Surrogate-model predictions

Fd-3m LaPt2(111) on P63/mmc Ta3AlC2(0001)
functional: ML-predicted r²SCAN+rVV10
work of separation per unit area: 3.58 J m-2